Approximate values from a learned model for known or invented materials:

ML-r²SCAN run on Mg3P2 (Ia-3), (111) surface, from the bulk band edges finished: ionization potential (IP) = 4.46 eV
ML-r2SCAN+rVV10 with HSE06 band edges run on TiS₂(0001)/ScN(100) finished: VBO (TiS₂ − ScN) = -0.14 eV
ML-r2SCAN with HSE06 band edges run on PbTi₃O₇ (P2₁/m), N incorporated on the O sublattice, defect formation energy minimized over growth conditions (remark: further charges may be stable) finished: formation energy ΔEf with the Fermi level at the center of the bandgap = 2.03 eV
ML-r²SCAN run on Y₄Ti₃GeO₁₄ (R3̄m), (101̄4) surface plane finished: specific surface energy = 1.36 J m-2
ML-r2SCAN with HSE06's shift run on amorphous As₃₀Sb₅₁Te₁₉ (remark: a learned potential made the glass; this method failed a lab check) finished: estimated Tauc optical gap = 0.30 eV
ML-r2SCAN with hybrid band edges run on GaN/a-AlO₁.₂₉N₀.₁₄ interface (remark: a learned potential made the glass; this method failed a lab check) finished: CBO (Al₁O₁.₂₉N₀.₁₄ − GaN) = 2.37 eV
ML-r²SCAN run on YbAg2In (Fm-3m) finished: estimated bandgap = 0.00 eV
an ML model of a dielectric-dependent hybrid+SOC run on β-Al₀.₅In₀.₂₅Ga₁.₂₅O₃/β-Ga₁.₅In₀.₅O₃ heterojunction, (010) orientation, at the in-plane lattice constant of β-Ga₂O₃ (remark: this method failed a lab check) finished: CBO (β-In₀.₅Ga₁.₅O₃ − β-Al₀.₅In₀.₂₅Ga₁.₂₅O₃) = -0.72 eV
ML-r2SCAN+rVV10 run on 1L SnO supported on HfTe₂ finished: unrelaxed work of separation W_sep = 0.20 J m-2
ML-r2SCAN with HSE06's shift run on amorphous Ge₄₁Sb₁₅Te₂₁Se₂₃ (remark: a learned potential made the glass; this method failed a lab check) finished: estimated Tauc optical gap = 0.49 eV
ML-r2SCAN with HSE06's shift run on amorphous Ge₂₂Si₁₁As₅Se₆₂ (remark: a learned potential made the glass; this method failed a lab check) finished: estimated Tauc optical gap = 1.62 eV
ML-HSE06 run on ordered SrSe₀.₂₅Te₀.₇₅ (C2/m), (311̄) surface plane, from the bulk band edges finished: ionization potential (IP) = 4.86 eV
ML-r2SCAN+U+rVV10 run on K2RbRhCl6 (Fmm2) finished: effective mass of electrons = 1.67 m_e
ML-HSE06 run on ZnCdSe2 (Pna21) finished: estimated bandgap = 1.96 eV
ML-r²SCAN run on Ba₇ZrSc₂Ti₇Zn₇ (Cmmm) finished: incompressibility = 29.7 GPa
ML-r²SCAN run on Fe₂CoNi₁₅ (I4̄2m) finished: estimated bandgap = 0.00 eV
ML-r2SCAN+rVV10 with HSE06 band edges run on P63/mmc TaS2(0001) on Pnma LaBO3(101), fit 3 (remark: this method failed a lab check) finished: n-type barrier height = 5.48 eV
ML-r2SCAN+rVV10 run on film of InTe(111) on PdS₂(001) (remark: this method failed a lab check) finished: work of separation (WoS) = 0.46 J m-2
an ML model of a learned potential run on amorphous (Ga₂O₃)₀.₇₁(Al₂O₃)₀.₂₅(La₂O₃)₀.₀₄ finished: volumetric mass density = 4.11 g/cm3
ML-r2SCAN+rVV10 run on amorphous Sn₅Ge₅₁Te₄₁Se₃ (remark: a learned potential made the glass) finished: volumetric mass density = 5.54 g/cm3
ML-r²SCAN run on Zr₅Ti₇O₂₄ (Pc), Ti–Zr antisite pair, charge: 0 finished: total energy change on exchanging the positions of two nearby atoms = -0.10 eV
ML-r2SCAN+rVV10 run on amorphous Si65Ti26B9 oxide (remark: a learned potential made the glass) finished: E_form = -2.99 eV atom⁻¹
ML-HSE06+SOC run on In₀.₄₃₇₅Al₀.₅₆₂₅As₀.₂₅Sb₀.₇₅/AlSb heterojunction, (001) orientation, at the in-plane lattice constant of InAs (remark: this method failed a lab check) finished: VBO (In₀.₄₃₇₅Al₀.₅₆₂₅As₀.₂₅Sb₀.₇₅ − AlSb) = 0.13 eV
ML-r²SCAN run on CaHfO₄ (I4₁/amd) (remark: without LO-TO splitting) finished: top zone-centre optical mode = 918 cm⁻¹